Estimates, from a fitted model

Columns: ML-estimated resistivity [microhm-centimetres]; ML-estimated melting point T_m [K]; ML-estimated coefficient of thermal expansion [10⁻⁶/K]; ML-estimated Young modulus [GPa]
Cu2 Ti1 is 27 1299 13 145
As1 Ba3 is 200 1077 24 18.9
As4 Re3 is 160 1756 7.5 247
orthorhombic Ba2 Cu4 O8 Sc1 (Cmmm) is 200 1544 14 119
Bi3 Cr1 is 130 734 17 40.0
tetragonal B2 Ni5 Si1 (I4/mcm) is 42 1464 12 239
Lu1 Pb1 is 32 1624 15 79
Ba2 Ni4 P6 Sn1 Zn1 is 50 1356 12 121